A fitted model's guesses (not calculations).

| crystal | symmetry | case | method | remark | result |
|---|---|---|---|---|---|
| CdIn4As4Se | R3m | silicon in an interstitial position | an ML model of the study of a defect (r2SCAN+rVV10, against HSE06's band edges) | further charges may be stable | defect's formation energy in mid-gap, under the growth that favours it 2.13 eV |
| Li2Nb2Fe2Si2Ge | C2221 | Al on Si's site, in the growth that favours it most | ML-r2SCAN with HSE06 band edges | further charges may be stable | formation energy with Fermi level in mid gap 0.46 eV |